Values estimated by a neural network for real and hypothetical materials:

ML-r²SCAN gives a-Si0.77Y0.23O1.022N0.575 (remark: a learned potential made the glass) a predicted E_gap (incl. tail states) of 3.58 eV.
ML-HSE gives amorphous Si95Y5 oxynitride with 37% N (remark: a learned potential made the glass) a predicted E_gap (incl. tail states) of 4.49 eV.
ML-r²SCAN predicts that a-Si0.63Y0.19Mg0.18O1.07N0.437 (remark: a learned potential made the glass) has a predicted E_gap (incl. tail states) of 3.60 eV.
ML-r²SCAN predicts that a-Si0.44Ta0.34Y0.22O1.231N0.553 (remark: a learned potential made the glass) has a predicted E_gap (incl. tail states) of 2.82 eV.
ML-r²SCAN gives amorphous 50Al2O3-50Ga2O3 (mol%) (remark: a learned potential made the glass) a predicted E_gap (incl. tail states) of 3.52 eV.
ML-r²SCAN predicts that a-Mg0.68Si0.32O0.834N0.324 (remark: a learned potential made the glass) has a predicted E_gap (incl. tail states) of 2.94 eV.
ML-r2SCAN+D3 gives a-Ge20Sb35Se36Te9 (remark: a learned potential made the glass) a predicted gap without tail states of 1.16 eV.
ML-HSE predicts that a-As31Si9Se60 (remark: a learned potential made the glass) has a predicted gap without tail states of 2.40 eV.
ML-r2SCAN+D3 gives a-Ge48Te42Se10 (remark: a learned potential made the glass) a predicted gap without tail states of 1.03 eV.
ML-HSE predicts that a-Sb45Ga16Se39 (remark: a learned potential made the glass) has a predicted gap without tail states of 1.51 eV.
ML-HSE predicts that amorphous Sb13As5Te82 (remark: a learned potential made the glass) has a predicted gap without tail states of 1.08 eV.
ML-HSE gives amorphous Si47Y40La13 oxide (remark: a learned potential made the glass) a predicted E_gap (incl. tail states) of 5.70 eV.